Properties predicted by machine learning for materials that may not exist.

We ran ML-r²SCAN+rVV10 on FeCsSe2 (C2/c, #15) and found that its mean phonon frequency is 129 cm-1.
We ran ML-r²SCAN+U on V2SrF12 (C2/m, #12) and found that its mean phonon frequency is 320 cm-1.
When LiDyTe2 (R-3m) is calculated with ML-r2SCAN, the mean phonon frequency is 114 cm-1.
We ran ML-r2SCAN on Cu5Ta9Zr6 (R-3m, #166) and found that its mean phonon frequency is 139 cm-1.
When Ti3NdLiKPO10 (Pnma, #62) is calculated with ML-r²SCAN+U, the mean phonon frequency is 394 cm-1.
When Li3TeO4H (P21/m, #11) is calculated with ML-r²SCAN+rVV10, the mean phonon frequency is 537 cm-1.
When Cu2CdSnSe4 (Pmn21) is calculated with ML-r2SCAN, the mean phonon frequency is 133 cm-1.
We ran ML-r2SCAN on BiPbPd2 (Cmc21, #36) and found that its mean phonon frequency is 86 cm-1.
We ran ML-r²SCAN+U on IrInBaF6 (P3m1, #156) and found that its mean phonon frequency is 219 cm-1.
When MgSnB2Te6 (P1, #1) is calculated with ML-r2SCAN, the mean phonon frequency is 190 cm-1.
We ran ML-r²SCAN+rVV10 on K2TeI2Cl4 (I4/m, #87) and found that its mean phonon frequency is 107 cm-1.
We ran ML-r2SCAN on La2CdS4 (Fd-3m) and found that its mean phonon frequency is 162 cm-1.
We ran ML-r²SCAN+U on Mn2CaLa2O6 (I4/mmm, #139) and found that its mean phonon frequency is 261 cm-1.
We ran ML-r²SCAN+rVV10 on Cs7KPb2O6 (P21) and found that its mean phonon frequency is 147 cm-1.
We ran ML-r2SCAN on La2Ba2O5 (P21/c, #14) and found that its mean phonon frequency is 211 cm-1.
We ran ML-r2SCAN on V3PCr (Cmcm, #63) and found that its mean phonon frequency is 263 cm-1.
When CdCs4P2 (R-3m, #166) is calculated with ML-r²SCAN+rVV10, the mean phonon frequency is 96 cm-1.
We ran ML-r²SCAN+rVV10 on SnCdAgLiSe4 (I-4, #82) and found that its mean phonon frequency is 150 cm-1.
We ran ML-r²SCAN+rVV10 on CuMg2InTe4 (Cm) and found that its mean phonon frequency is 136 cm-1.
We ran ML-r2SCAN on MnCaCr4Cl8 (F-43m) and found that its mean phonon frequency is 170 cm-1.
We ran ML-r²SCAN+rVV10 on Y2Te3 (Fddd) and found that its mean phonon frequency is 112 cm-1.
We ran ML-r2SCAN on CsAuI4O12 (C2, #5) and found that its mean phonon frequency is 332 cm-1.
We ran ML-r2SCAN on ScMgP (Pnma) and found that its mean phonon frequency is 234 cm-1.
When black As is calculated with ML-r²SCAN+rVV10, the mean phonon frequency is 162 cm-1.